Within ML-r²SCAN+U, BiIn2O2(PO4) (#62) (at 300 kelvin) is found to have a lattice thermal conductivity κl in the absence of isotopic disorder of 1.92 W/mK.

Within ML-r²SCAN+rVV10, Ti2N2S (I-42m) is found to have a κL (avg., isotopically pure, 300 K, r2SCAN-BTE) of 16.3 W/mK.